Approximate values: calculated results with some random noise added.

The short answer is that the approximate r2SCAN meta-GGA diffusion activation energy for vacancy-mediated ruthenium diffusion on the tungsten sublattice in bcc tungsten (Im$\bar{3}$m, cubic) is about 4.7 eV.
The diffusion activation energy that approximate r2SCAN meta-GGA assigns to Cu migration by the vacancy mechanism in W (Im-3m, bcc, on W's site, paired with a vacancy of W) is about 5.7 eV.
Based on approximate r2SCAN meta-GGA, the diffusion activation energy for vacancy-mediated indium diffusion on the platinum sublattice in fcc platinum (Fm$\bar{3}$m, cubic) is estimated at about 2.14 eV.
This section concerns vacancy-mediated germanium diffusion on the platinum sublattice in fcc platinum (Fm$\bar{3}$m, cubic), whose diffusion activation energy in approximate r2SCAN meta-GGA is about 1.32 eV.
